# Estimates from a network trained on simulations

When tetragonal Ba2BiH2 (space group I4/mmm, No. 139) is calculated with ML-r²SCAN, the estimated band gap is 0.00 eV.

We ran ML-HSE06 with spin–orbit coupling on InGaAs (56.25% In)/InAlAs (25% In), pseudomorphic on GaAs(110) (remark: this method failed a lab check) and found that its E_c(second layer) - E_c(first layer) is 0.45 eV.

When Mg_Na in triclinic Na22Ge4S9 (space group P1, No. 1) is calculated with ML-HSE (remark: further charges may be stable), the transition level ε(+1/0) measured from the VBM is 1.42 eV.

When Au(001) on Nb2O5(100) (B-type pentoxide structure) is calculated with ML-r2SCAN+rVV10 with HSE06 band edges, the electron injection barrier is 0.42 eV.

When monolayer SnSe supported on Au(100) is calculated with ML-r2SCAN+rVV10, the unrelaxed separation energy per unit area is 1.02 J m-2.

When the YRh/F-terminated diamond(100) interface is calculated with ML-r²SCAN, the interface energy per unit area is -3.08 J m-2.

We ran ML-RPBE on the tetragonal Mn52Fe9Mo3(102) surface (space group P4/mmm, No. 123) and found that its E_ads of OH (RPBE) is -1.07 eV.

When the tetragonal Mn5CuSb3(102) surface (space group P4/nmm, No. 129) is calculated with ML-r²SCAN, the E_vac − E_F is 4.22 eV.

We ran ML-r2SCAN+rVV10 on melt-quenched amorphous Al0.57Te0.43O1.715 (remark: a learned potential made the glass) and found that its formation energy relative to the pure elements is -2.20 eV atom⁻¹.

When neutral Vac_Mg in tetragonal Mg15CaO16 (space group P4/mmm, No. 123) (Mg-rich) is calculated with ML-r²SCAN, the defect formation energy is 8.37 eV.

When amorphous Ti2Ho2O7 on Ge is calculated with ML-r2SCAN with hybrid band edges (remark: a learned potential made the glass; this method failed a lab check; 4f levels left out), the conduction-edge offset (insulator relative to the semiconductor) is 1.91 eV.

We ran ML-r²SCAN on monoclinic Sc2Si2O7 (space group C2/m, No. 12) and found that its m_h is 3.6 m_e.